Learned estimates of DFT results for materials that may not exist (not simulated directly)

At the ML-r2SCAN+rVV10 with HSE06 band edges level, a chalcopyrite AgAlTe2(101)/spinel ZnAl2S4(110) junction, lattice match 2 shows a hole barrier from AgAlTe2 into ZnAl2S4 of 1.75 eV.